Properties predicted by machine learning for possibly hypothetical materials (not first-principles results):

Within ML-r2SCAN meta-GGA, a-Ta-Ni-La (18 at.% Ni and 7 at.% La, balance Ta) (remark: a learned potential made the glass) is found to have a ΔE_form of 0.1 eV atom⁻¹.

Within ML-r2SCAN+rVV10, melt-quenched amorphous boron silicon aluminum zinc oxide (B0.28Si0.28Al0.23Zn0.21O1.535) (remark: a learned potential made the glass) is found to have a ΔE_form of -2.6 eV atom⁻¹.

amorphous Al57B43 oxynitride with 41% N was studied in ML-r2SCAN+rVV10 (remark: a learned potential made the glass), where its ΔE_form equals -2.1 eV atom⁻¹.

Within ML-r2SCAN+rVV10, melt-quenched amorphous Se-Hf-Ge-Ga (30 at.% Hf, 23 at.% Ge and 11 at.% Ga, balance Se) (remark: a learned potential made the glass) is found to have a ΔE_form of -0.8 eV atom⁻¹.

melt-quenched amorphous BGaON (35 at.% B, 10.5 at.% Ga, 27.3 at.% O and 27.3 at.% N) was studied in ML-r2SCAN+rVV10 (remark: a learned potential made the glass), where its ΔE_form equals -1.6 eV atom⁻¹.

Within ML-r2SCAN+rVV10, melt-quenched amorphous aluminum lanthanum hafnium oxide (Al0.44La0.33Hf0.23O1.615) (remark: a learned potential made the glass) is found to have a ΔE_form of -3.6 eV atom⁻¹.

Within ML-r2SCAN+rVV10, melt-quenched amorphous HfBON (30.2 at.% Hf, 5.3 at.% B, 56.8 at.% O and 7.7 at.% N) (remark: a learned potential made the glass) is found to have a ΔE_form of -3.3 eV atom⁻¹.

amorphous W73Mo11Al16 was studied in ML-r2SCAN meta-GGA (remark: a learned potential made the glass), where its ΔE_form equals 0.3 eV atom⁻¹.

Within ML-r2SCAN+rVV10, melt-quenched amorphous Se-Te-Ge (33 at.% Te and 10 at.% Ge, balance Se) (remark: a learned potential made the glass) is found to have a ΔE_form of 0.0 eV atom⁻¹.

melt-quenched amorphous titanium aluminum tantalum oxide (Ti0.48Al0.44Ta0.08O1.82) was studied in ML-r2SCAN+rVV10 (remark: a learned potential made the glass), where its ΔE_form equals -3.2 eV atom⁻¹.

amorphous Mg51Y39Ta10 oxide was studied in ML-r2SCAN+rVV10 (remark: a learned potential made the glass), where its ΔE_form equals -3.3 eV atom⁻¹.

amorphous Si72B11Ba9Ta8 oxynitride with 22% N was studied in ML-r2SCAN+rVV10 (remark: a learned potential made the glass), where its ΔE_form equals -2.5 eV atom⁻¹.